Pa2CuZn3 (Fmmm), neutral vacancy on the Cu sublattice, Cu-rich by ML-DFT (PBEsol) -> E_form 1.34 eV
Mg5OSe4 (I-4m2), neutral vacancy on the O sublattice, O-rich by ML-DFT (r2SCAN) -> E_form 5.71 eV